Compound	Method	Interface energy per unit area [J m⁻²]
ZnSe(110)–LaIr5 interface	ML-r2SCAN	-0.49
VRh3 on BP(001)	ML-r2SCAN	1.08
N-terminated diamond(100)–ZrZn interface	ML-r2SCAN	1.50
Ti2Pd3 on CdTe(001)	ML-r2SCAN	0.49